melt-quenched amorphous zirconium aluminum lanthanum titanium oxide (Zr0.35Al0.27La0.23Ti0.15O1.75) was studied in ML-r2SCAN with HSE06's shift (remark: a learned potential made the glass; this method failed a lab check), where its estimated Tauc gap equals 4.62 eV. Within ML-r²SCAN, Hg2Ag2BaO4 (space group P4/nbm) is found to have an optical permittivity ε_opt of 5.26. Oxygen incorporated on the nitrogen sublattice in TiCaN2 (space group P4/nmm) was studied in ML-r2SCAN with HSE06 band edges (remark: further charges may be stable), where its transition level ε(1+/0) measured from the VBM equals 1.98 eV. Pd5LaSi2 (space group Immm) was studied in ML-r²SCAN, where its plasma energy ħω_p equals 3.74 eV.